A fitted model's guesses for possibly hypothetical materials (not calculations)

YMg15AgTe13S4 (P21), at 300 K by ML-r²SCAN+rVV10 → mode-heat-capacity-weighted average anharmonic linewidth as a percentage of frequency 2.4
MnLiSb (F-43m, no. 216), evaluated at temperature T = 300 K by ML-r²SCAN+rVV10 → mode-heat-capacity-weighted average anharmonic linewidth as a percentage of frequency 1.2
CdAg2GeTe3S (Cm, no. 8), evaluated at temperature T = 300 K by ML-r²SCAN+rVV10 → mode-heat-capacity-weighted average anharmonic linewidth as a percentage of frequency 6.3
RhInMgO4 (P4122, no. 91), evaluated at temperature T = 300 K by ML-r2SCAN → mode-heat-capacity-weighted average anharmonic linewidth as a percentage of frequency 0.7